Estimated by a model fitted to DFT

formula	symmetry	system	method	remark	result
HfO2	Pca21	Al on Hf's site next to Be on Hf's site	surrogate HSE06 hybrid DFT	-	binding energy (positive if they attract) (Al_Hf(-1) + Be_Hf(-2) → Al_Hf–Be_Hf(-3)) 0.05 eV
4H-SiC	P63mc	Si on C's site next to interstitial Cu	estimated HSE06 hybrid DFT	shallow levels aren't counted	transition level above valence band (0/-1) 2.69 eV
InGaZnO4	P2/m	Sn on Ga's site next to Ti on Ga's site, an ordered alloy	ML-predicted HSE06 hybrid DFT	-	binding energy (positive if they attract) (Sn_Ga(+1) + Ti_Ga(+1) → Sn_Ga–Ti_Ga(+2)) -0.29 eV
alpha-gallium mononitride	-	Na_i–Ti_Ga	surrogate HSE06 hybrid DFT	shallow levels aren't counted	transition level above valence band (+2/+1) 2.33 eV
C	Fd-3m	Be on C's site next to Ga on C's site	estimated HSE06 hybrid DFT	-	binding energy (positive if they attract) (Be_C(-1) + Ga_C(-1) → Be_C–Ga_C(-2)) 0.01 eV
monoclinic ZrO2	P21/c	Al on Zr's site next to P on O's site	surrogate HSE06 hybrid DFT	-	binding energy (positive if they attract) (Al_Zr(-1) + P_O(+5) → Al_Zr–P_O(+4)) 3.46 eV
cubic red copper oxide (Cu2O)	Pn-3m	Si_O–Mg_Cu	surrogate HSE06 hybrid DFT	shallow levels aren't counted	transition level below conduction band (+1/0) 0.43 eV
alpha-quartz SiO2	P3221	N on O's site next to interstitial Cu	estimated HSE06 hybrid DFT	-	binding energy (positive if they attract) (N_O(-1) + Cu_i(-1) → N_O–Cu_i(-2)) -0.25 eV
wurtzite zinc monoxide	-	Ta_Zn–Re_Zn	estimated HSE06 hybrid DFT	shallow levels aren't counted	transition level above valence band (+6/+5) 0.34 eV
cubic gallium monoarsenide	-	Li_i–Si_As	ML-HSE06 hybrid DFT	-	binding energy (positive if they attract) (between neutral defects) 1.72 eV
beta-gallium sesquioxide	C2/m	Te_O–Se_O	ML-predicted HSE06 hybrid DFT	shallow levels aren't counted	transition level above valence band (+6/+4) 0.55 eV
sinoite (disilicon dinitride oxide)	-	Mo_Si–F_O	ML-predicted HSE06 hybrid DFT	shallow levels aren't counted	transition level above valence band (-2/-3) 6.33 eV
diamond cubic elemental silicon	Fd-3m	Mn_i–Li_i	surrogate HSE06 hybrid DFT	shallow levels aren't counted	transition level above valence band (+2/+1) 0.62 eV
rhombohedral yttrium oxide fluoride	R-3m	migration of the Ar interstitial, q = 0	ML-predicted r2SCAN meta-GGA	-	migration barrier 1.34 eV
zinc-blende Si0.5Ge0.5	F-43m	Na_i–v_Ge, an ordered alloy	ML-HSE06 hybrid DFT	-	binding energy (positive if they attract) (v_Ge(-1) + Na_i(+1) → v_Ge–Na_i(0)) 1.03 eV
alpha-Al2O3	R-3c	interstitial Li next to interstitial O	ML-predicted HSE06 hybrid DFT	-	binding energy (positive if they attract) (Li_i(+1) + O_i(0) → Li_i–O_i(+1)) 0.33 eV
2H-moly disulfide	P63/mmc	N_S–Fe_Mo	ML-estimated HSE06 hybrid DFT	-	binding energy (positive if they attract) (Fe_Mo(0) + N_S(-1) → Fe_Mo–N_S(-1)) 0.02 eV
rhombohedral lanthanum aluminium oxide	R-3c	migration of the Sb interstitial, q = +3	ML-predicted r2SCAN meta-GGA	-	migration barrier 1.82 eV
cubic zinc telluride (ZnTe)	F-43m	Si_Zn–Al_Zn	estimated HSE06 hybrid DFT	-	binding energy (positive if they attract) (between neutral defects) 0.51 eV
monoclinic ordered Hf0.5Zr0.5O2	Pc	Be_i–Zr_Hf, an ordered alloy	surrogate HSE06 hybrid DFT	shallow levels aren't counted	transition level above valence band (-1/-2) 5.21 eV
anatase TiO2	I41/amd	Na on Ti's site next to interstitial Ni	ML-estimated HSE06 hybrid DFT	shallow levels aren't counted	transition level above valence band (-2/-3) 3.47 eV
bixbyite In2O3	Ia-3	C on O's site next to S on O's site	ML-estimated HSE06 hybrid DFT	-	binding energy (positive if they attract) (C_O(+4) + S_O(+2) → C_O–S_O(+6)) -0.34 eV
zircon-type hafnium(IV) silicate	I41/amd	migration of the N interstitial, q = +1	surrogate r2SCAN meta-GGA	-	migration barrier 1.78 eV
MgO	Fm-3m	Zr on Mg's site next to interstitial Cl	estimated HSE06 hybrid DFT	-	binding energy (positive if they attract) (Zr_Mg(+2) + Cl_i(0) → Zr_Mg–Cl_i(+2)) 0.3 eV